Throughout this document, values are a machine-learned model's estimates of what the named functional would produce, not calculations or measurements. Some random noise has been added.

For a defect pair of P on the O site and Y on the Al site in θ-Al₂O₃, we find the ML-HSE06 hybrid DFT binding energy (positive if they attract) (between neutral defects) to be -0.4 eV.
Going by ML-HSE06 hybrid DFT, the E_bind (neutral pair from neutral constituents, energy released on pairing) for Bi on Si's site next to interstitial Sc in α-quartz SiO2 (P3221) should be 4.8 eV.
Here the neutral-pair binding energy (positive when the pair is more stable than its separate neutral parts) for a defect pair in WS2 monolayer with tantalum substituting for W next to the V_S defect is given by ML-HSE06 hybrid DFT as about 0.7 eV.
For Se on N's site next to interstitial Ni in wurtzite GaN (P63mc), the ML-HSE06 hybrid DFT pairing energy (neutral defects, energy released on pairing) is 0.7 eV.
We consider the As_O–La_Sc pair in C-type scandia, for which the ML-HSE06 hybrid DFT binding energy (positive if they attract) (between neutral defects) is 0.0 eV.
For a system consisting of a vacancy of Ti next to interstitial F in rutile TiO2 (P42/mnm), the ML-HSE06 hybrid DFT complex binding energy (positive if bound) for neutral defects is 2.2 eV.
The value we adopt for the ML-HSE06 hybrid DFT pair binding energy (neutral defects, > 0 is attractive) of vanadium at the Be position paired with interstitial Co in wurtzite BeO is about 1.8 eV.
ML-HSE06 hybrid DFT | strontium at a site normally held by Mo as a nearest neighbour of the platinum adatom in MoS2 monolayer | neutral-pair binding energy | 2.3 eV
Evaluating the neutral-pair binding energy (positive when the pair is more stable than its separate neutral parts) for substitutional bismuth on the Te site paired with an extra zinc atom on the monolayer at nearest-neighbour distance in MoTe2 monolayer with ML-HSE06 hybrid DFT gives about 1.5 eV.
Property: binding energy Eb (energy released on pairing) for neutral defects; system: the beryllium–arsenic complex (Be(W)–As(Se)) in 2H-tungsten diselenide (P6₃/mmc); ML-HSE06 hybrid DFT value: 0.6 eV.
With exchange and correlation described by ML-HSE06 hybrid DFT, the binding energy (positive if they attract) (between neutral defects) for a Li atom occupying a Mo lattice site next to a Co atom occupying a Mo lattice site (Li<sub>Mo</sub>–Co<sub>Mo</sub>) in molybdenite (MoS<sub>2</sub>) (No. 194) is 1.0 eV.
As for La replacing Ga next to interstitial O (La_Ga–O_i) in GaP, the E_bind for neutral defects (isolated defects minus complex) with ML-HSE06 hybrid DFT comes out at 1.22 eV.
Within the ML-HSE06 hybrid DFT approximation, the binding energy Eb (neutral pair from neutral constituents, positive = bound) for the gold-sulfur pair (Au_C–S_C) in cubic diamond (carbon) takes the value about 3.0 eV.
Evaluating the binding energy Eb (neutral defects, positive if bound) for the niobium–scandium complex (Nb_B–Scᵢ) in cubic BAs (F-43m, #216) with ML-HSE06 hybrid DFT gives 2.3 eV.
The ML-HSE06 hybrid DFT number for the association energy (neutral defects, isolated defects minus complex) of Ta replacing In adjacent to S replacing O (Ta_In–S_O) in bixbyite In₂O₃ is about -0.2 eV.
